# Estimates from a network trained on simulations for known or invented materials

We ran ML-r2SCAN+rVV10 on V2O5(001) [P21/m] grown on CuInS2(101) [I-42d] (remark: this method failed a lab check) and found that its interface separation energy is 0.58 J/m².